Estimates, from a fitted model

For each compound: ML-estimated melting point [K]; ML-estimated bulk modulus B [GPa]; ML-estimated Young's modulus [gigapascals]; ML-estimated energy of formation [eV/atom]
Si0.999Pd0.001 1639 100 160 -0.08
Pr1.4Ti1.6 1236 49 48 -0.02
Bi2Ir3S2 1351 120 100 -0.26
Cu1.8Se0.04S0.96 1269 80 66 -0.26
RbP3O8 919 30 48 -2.44
SnB2 1383 130 220 0.10
AlF4 668 43 100 -3.28
EuPt5 (P6/mmm) 2216 180 210 -0.52